Estimated by a model fitted to DFT

Formula, Method, Separation work [J/m2]
film of Pm-3m ErMg (111) on Pm-3m NbIr3 (111), surrogate r²SCAN+rVV10, 4
P3121 IrGe4(0001) on Fm-3m Pd(111), surrogate r²SCAN+rVV10, 3.4
film of P-6m2 InSe (0001) on R3m Sb2TeSe2 (0001), surrogate r²SCAN+rVV10, 0.3
film of R-3m Ba3P2O8 (0001) on Fm-3m LiBr (110), surrogate r²SCAN+rVV10, 0.3